# Learned estimates of DFT results for materials that may not exist (not first-principles results)

Within ML-r²SCAN, quasi-harmonic to first order, BaCaRhIn2 (P4/mmm) is found to have a mean linear thermal expansion at 300 K by r2SCAN of 12.7 10⁻⁶/K.
orthorhombic GaInO3 (No. 36) was studied in ML-r²SCAN+rVV10, quasi-harmonic to first order, where its mean linear thermal expansion at 300 K by r2SCAN equals 5.1 10⁻⁶/K.
Within ML-r2SCAN meta-GGA, tetragonal GaYGe (No. 131) is found to have a mean linear thermal expansion at 300 K of 16.0 ppm/K.
ZnBe2Si3N6 (Cm) was studied in ML-r²SCAN, quasi-harmonic to first order, where its mean linear thermal expansion at 300 K by r2SCAN equals 3.9 10⁻⁶/K.
monoclinic CdSc4Mg4Te6Se5 (No. 3) was studied in ML-r²SCAN, quasi-harmonic to first order, where its mean linear thermal expansion at 300 K by r2SCAN equals 8.9 10⁻⁶/K.
Within ML-r2SCAN meta-GGA, Y3TiMo4 (R3m) is found to have a mean linear thermal expansion at 300 K of 7.5 ppm/K.
orthorhombic Zn7AlNbMn3Hf2 (No. 63) was studied in ML-r²SCAN, quasi-harmonic to first order, where its mean linear thermal expansion at 300 K by r2SCAN equals 13.4 10⁻⁶/K.
Within ML-r2SCAN meta-GGA, Co2Si-type Ni2Ge is found to have a mean linear thermal expansion at 300 K of 13.7 ppm/K.
Within ML-r²SCAN, quasi-harmonic to first order, monoclinic Dy2PtO5 (No. 12) is found to have a mean linear thermal expansion at 300 K by r2SCAN of 5.5 10⁻⁶/K.
Within ML-r2SCAN meta-GGA, orthorhombic GaAl2TiSc3C3 (No. 59) is found to have a mean linear thermal expansion at 300 K of 8.4 ppm/K.
LiLa2NbO6 (P21/c) was studied in ML-r²SCAN, quasi-harmonic to first order, where its mean linear thermal expansion at 300 K by r2SCAN equals 13.8 10⁻⁶/K.
Y2RuIrGe2 (Pmc21) was studied in ML-r2SCAN meta-GGA, where its mean linear thermal expansion at 300 K equals 9.2 ppm/K.
C6H5N3O3 (P21/c) was studied in ML-r2SCAN meta-GGA, where its mean linear thermal expansion at 300 K equals 21.8 ppm/K.
Within ML-r²SCAN, quasi-harmonic to first order, Y2O2S (P-3m1) is found to have a mean linear thermal expansion at 300 K by r2SCAN of 8.5 10⁻⁶/K.
Within ML-r²SCAN, quasi-harmonic to first order, cubic SnCrVSr (No. 216) is found to have a mean linear thermal expansion at 300 K by r2SCAN of 18.1 10⁻⁶/K.
Within ML-r²SCAN, quasi-harmonic to first order, FeMo (Fd-3m) is found to have a mean linear thermal expansion at 300 K by r2SCAN of 7.6 10⁻⁶/K.
hexagonal VTi4N5 (No. 194) was studied in ML-r²SCAN, quasi-harmonic to first order, where its mean linear thermal expansion at 300 K by r2SCAN equals 6.9 10⁻⁶/K.
Within ML-r²SCAN, quasi-harmonic to first order, orthorhombic Al4Y2O9 (No. 55) is found to have a mean linear thermal expansion at 300 K by r2SCAN of 4.9 10⁻⁶/K.
Within ML-r2SCAN meta-GGA, Zr7Ti12Sb9N6 (Cm) is found to have a mean linear thermal expansion at 300 K of 9.0 ppm/K.
BaMg3C6N2 (Cm) was studied in ML-r2SCAN meta-GGA, where its mean linear thermal expansion at 300 K equals 8.8 ppm/K.
tetragonal GaVSc2N (No. 123) was studied in ML-r²SCAN, quasi-harmonic to first order, where its mean linear thermal expansion at 300 K by r2SCAN equals 8.3 10⁻⁶/K.
tetragonal Al2CuAsSe2 (No. 119) was studied in ML-r2SCAN meta-GGA, where its mean linear thermal expansion at 300 K equals 7.2 ppm/K.
orthorhombic MoVAlO7 (No. 62) was studied in ML-r²SCAN, quasi-harmonic to first order, where its mean linear thermal expansion at 300 K by r2SCAN equals 8.8 10⁻⁶/K.
Within ML-r²SCAN, quasi-harmonic to first order, Ca2Sb2O7 (Fd-3m) is found to have a mean linear thermal expansion at 300 K by r2SCAN of 6.7 10⁻⁶/K.
Within ML-r²SCAN, quasi-harmonic to first order, rhombohedral Rh7Ca3B2 (No. 166) is found to have a mean linear thermal expansion at 300 K by r2SCAN of 10.1 10⁻⁶/K.
Within ML-r2SCAN meta-GGA, La2SiO5 (P21/c) is found to have a mean linear thermal expansion at 300 K of 7.0 ppm/K.
orthorhombic ScCa12As2PS9 (No. 64) was studied in ML-r²SCAN, quasi-harmonic to first order, where its mean linear thermal expansion at 300 K by r2SCAN equals 13.8 10⁻⁶/K.
rhombohedral SnCu2GeO6 (No. 148) was studied in ML-r2SCAN meta-GGA, where its mean linear thermal expansion at 300 K equals 7.0 ppm/K.
Within ML-r2SCAN meta-GGA, orthorhombic PtCs2Te2 (No. 71) is found to have a mean linear thermal expansion at 300 K of 19.6 ppm/K.
triclinic Rb3K3IO2F (No. 1) was studied in ML-r²SCAN, quasi-harmonic to first order, where its mean linear thermal expansion at 300 K by r2SCAN equals 30.9 10⁻⁶/K.
orthorhombic BeGeO3 (No. 72) was studied in ML-r²SCAN, quasi-harmonic to first order, where its mean linear thermal expansion at 300 K by r2SCAN equals 3.5 10⁻⁶/K.
Zr4As3 (I-43d) was studied in ML-r²SCAN, quasi-harmonic to first order, where its mean linear thermal expansion at 300 K by r2SCAN equals 10.2 10⁻⁶/K.